# Neural-network predictions for possibly hypothetical materials

an AlPd electrode on amorphous SiO₂ was studied in ML-DFT (r2SCAN) (remark: a learned potential made the glass), where its work of separation W_sep without relaxation equals 0.5 J/m². Within ML-DFT (r2SCAN), CuSb on amorphous ZrO2 (remark: a learned potential made the glass) is found to have a work of separation W_sep without relaxation of 0.2 J/m². Within ML-DFT (r2SCAN), a largely disordered HfPb electrode on amorphous HfSiO₄ (remark: a learned potential made the glass) is found to have a work of separation W_sep without relaxation of 1.2 J/m². a Rh₃Pd electrode on amorphous Al₂O₃, with 2 interfacial O atoms per nm² was studied in ML-DFT (r2SCAN) (remark: a learned potential made the glass), where its work of separation W_sep without relaxation equals 1.5 J/m². Within ML-DFT (r2SCAN), a crystalline Si₃MoN₄ electrode on amorphous Al₂O₃, with 4.5 interfacial O atoms per nm² (remark: a learned potential made the glass) is found to have a work of separation W_sep without relaxation of 3.7 J/m². a NiPd electrode on amorphous SiO₂ was studied in ML-DFT (r2SCAN) (remark: a learned potential made the glass), where its work of separation W_sep without relaxation equals 0.5 J/m². a Ti₃Sr electrode on amorphous SiO₂ was studied in ML-DFT (r2SCAN) (remark: a learned potential made the glass), where its work of separation W_sep without relaxation equals 2.6 J/m². a Zn₃Pt electrode on amorphous HfO₂ was studied in ML-DFT (r2SCAN) (remark: a learned potential made the glass), where its work of separation W_sep without relaxation equals 1.2 J/m². a CoV electrode on amorphous Al₂O₃ was studied in ML-DFT (r2SCAN) (remark: a learned potential made the glass), where its work of separation W_sep without relaxation equals 2.2 J/m². Within ML-DFT (r2SCAN), crystalline Hf3MoCu4 on amorphous Al2O3 with 4.5 O/nm² between them (remark: a learned potential made the glass) is found to have a work of separation W_sep without relaxation of 3.1 J/m². a crystalline VC electrode on amorphous HfO₂, with 2 interfacial O atoms per nm² was studied in ML-DFT (r2SCAN) (remark: a learned potential made the glass), where its work of separation W_sep without relaxation equals 2.5 J/m². Within ML-DFT (r2SCAN), CaSb on amorphous HfSiO4 (remark: a learned potential made the glass) is found to have a work of separation W_sep without relaxation of 1.6 J/m².